In place of calculations or measurements, all entries below give a machine-learned model's estimate of what the named method would yield. Some random noise has been added.

[ML-predicted HSE06 hybrid DFT] The binding energy of the added interstitial for the complex formed when an interstitial tantalum atom joins the vacancy-centred BV cluster in Si (silicon) (remark: all defects neutral) is 4.2 eV.
The ML-predicted r2SCAN meta-GGA functional places the segregation energy (final minus initial energy as the dopant leaves the semiconductor interior for the best interface site) for an extra iron atom between lattice sites where GdSi$_{2}$ (ThSi2 type) meets Si(100) (remark: an idealized interface) at -2.7 eV.
In this work, the binding energy (cost of moving the two defects far apart, all species neutral) for the nearest-neighbour pair of a single aluminum adatom and substitutional fluorine on the S site in MoS$_{2}$ monolayer at the ML-predicted HSE06 hybrid DFT level is 3.1 eV.
As for the Ti$_{3}$Pd$_{5}$/Si(110) heterointerface hosting substitutional sulfur on the Si site (remark: an idealized interface), the dopant segregation energy (best interface site relative to the semiconductor interior, negative if the interface is preferred) with ML-predicted r2SCAN meta-GGA comes out at about -1.7 eV.
In the case of an interface holding manganese at a coverage of 1/2 ML between Au(001) and TiSi(110) (remark: this method has passed no lab check, and failed one on pairs that react), the work of separation from ML-predicted r2SCAN+rVV10 is 3.0 J m⁻².
For the interface between Ta(110) and Sc$_{2}$O$_{3}$(110) containing 1.00 ML of zirconium (remark: this method failed a lab check: a work of adhesion's change between two substrates), the relaxed work of separation (cost per unit area of detaching the film, with the impurity on the more favourable face) expected from ML-predicted r2SCAN+rVV10 is 1.82 J m⁻².
With exchange and correlation described by ML-predicted r2SCAN+rVV10, the relaxed adhesion energy (work per area to split the interface, minimized over which surface keeps the impurity) for the Cu(001)/TaN-ended Ta$_{2}$N(-12-11) boundary decorated with 1.4e15 atoms/cm² of nitrogen (remark: this method has passed no lab check, and failed one on pairs that react) is 1.0 J m⁻².
For the Cl-Sc pair (Cl_F–Scᵢ) in cubic CaF₂ (Fm-3m), the binding energy (positive if they attract) (between neutral defects) expected from ML-predicted HSE06 hybrid DFT is -0.2 eV.
As for the Bi–Si complex (Bi(O)–Si(O)) in bixbyite In2O3 (Ia-3), the binding energy (positive if they attract) (between neutral defects) with ML-predicted HSE06 hybrid DFT comes out at -0.1 eV.
With the ML-predicted r2SCAN meta-GGA functional, the dopant segregation energy for the ZrNi$_{3}$/Si(100) interface with the tungsten interstitial (remark: an idealized interface) works out to -1.8 eV.
The ML-predicted HSE06 hybrid DFT number for the binding energy (neutral pair from neutral constituents, positive means attraction) of a nitrogen interstitial adjacent to tellurium on a lattice site (N_i–Te_Ge) in germanium (Ge) is about 1.5 eV.
Note on an interface holding 3.8 silicon atoms per square nanometre between Pt(001) and Pd$_{2}$Si(11-21) (remark: not checked against measurements): relaxed interfacial work of separation with ML-predicted r2SCAN meta-GGA is 2.7 J m⁻².
Note on As on O's site next to Zn on Sn's site in alpha-SnO (P4/nmm): binding energy of the complex for neutral defects (energy released on pairing) with ML-predicted HSE06 hybrid DFT is 0.5 eV.
Note that the ML-predicted HSE06 hybrid DFT binding energy (positive if they attract) (between neutral defects) for the tantalum-bismuth pair (Ta_{Ge}–Bi_{Ge}) in Ge (germanium) is 0.3 eV.
